Within ML-r²SCAN, La4Pt9Al24 [P-1] is found to have an ω_p of 3.0 eV.

amorphous Ru42Ge13Te12S33 was studied in ML-r²SCAN+D3 (remark: a learned potential made the glass), where its estimated E_g excluding tail states equals 2.0 eV.